Calculated results with some random noise added

alpha-Al2O3 (R-3c), C on Al's site next to a vacancy of Al; approximate HSE06; (2+/3+) level's depth below the conduction band minimum 7.66 eV
monoclinic HfO2 (P21/c), F on O's site next to In on Hf's site; approximate HSE06; (2−/0) level's depth below the conduction band minimum 0.16 eV
zinc-blende BN, V$_{\mathrm{B}}$–S$_{\mathrm{N}}$ complex; approximate HSE06 (remark: S_N–v_B(0) has rearranged away from the named sites); (0/1+) level's depth below the conduction band minimum 5.31 eV
bixbyite In2O3 (Ia-3), Ge on In's site next to N on O's site; approximate HSE06 (remark: the host may rearrange around Ge_In–N_O(+5); Ge_In–N_O(+5) may not be converged); (3+/5+) level's depth below the conduction band minimum 1.41 eV